Properties predicted by machine learning for known or invented materials (not first-principles results)

compound & space group & theory & average sound speed v$_{avg}$ [km/s] \\
\hline
Ga$_2$Li$_2$Ca & P4/nmm & ML-r²SCAN & 3.10 \\
Tl$_5$Ca$_3$ & Cmcm & ML-r²SCAN & 1.43 \\
C$_{26}$H$_{28}$CdBr$_4$O$_8$ & P$\bar{1}$ & ML-r2SCAN+rVV10 & 1.84 \\
Y$_2$Al$_4$FeGe$_2$Pt$_6$Rh & Amm2 & ML-r²SCAN & 2.68 \\
Rh$_2$Cr$_3$O$_{12}$ & P2$_1$/c & ML-r2SCAN+U & 3.18 \\
CaNbZr & P4/nmm & ML-r²SCAN & 2.63 \\
V$_3$RhS$_6$ & P$\bar{1}$ & ML-r²SCAN & 3.96 \\
SrCaCrSi$_2$MoN & Fmmm & ML-r²SCAN & 4.03 \\
NH$_4$LiAsO$_3$F & P2$_1$/c & ML-r2SCAN+rVV10 & 2.92 \\
Tb3NO7 & Pnma & ML-r²SCAN & 3.16 \\
Sn$_2$FeY$_6$Ge$_4$S$_{19}$ & P1 & ML-r²SCAN & 2.67 \\
Al$_3$Co & C2/m & ML-r²SCAN & 4.98 \\
GeAs$_4$RhSe$_7$ & P$\bar{6}$2m & ML-r²SCAN & 1.75 \\
La3BiO4F4 & P4/nmm & ML-r2SCAN+rVV10 & 2.94 \\
ZnP2 & C2/m & ML-r²SCAN & 3.76 \\
Pd$_6$Ag$_{35}$Fe$_3$Al$_{29}$Ca$_7$ & R$\bar{3}$m & ML-r²SCAN & 2.70 \\
Sc24CrIn6Ir4Pt3 & Cm & ML-r²SCAN & 2.77 \\
TbAt2F & R3m & ML-r²SCAN & 1.47 \\
Mn$_2$La$_2$Si$_2$N & C2/m & ML-r²SCAN & 3.57 \\
Al$_3$Sc$_5$Sr & P6$_3$/mcm & ML-r²SCAN & 4.10 \\
NbAgBaS$_4$ & P2$_1$/m & ML-r2SCAN+rVV10 & 1.88 \\
TiCu$_{11}$As$_2$PdPt$_{12}$ & Pn$\bar{3}$m & ML-r²SCAN & 2.16 \\
In3MoO6 & Ibca & ML-r2SCAN+U & 3.32 \\
In$_3$Zn$_{21}$AlY$_7$Ca$_8$ & I$\bar{4}$c2 & ML-r²SCAN & 2.85 \\